* Li₄Pd₂BrCl₇ (space group No. 156), (10-10) slab, from the bulk band edges: ML-hybrid DFT (HSE06) EA 4.99 eV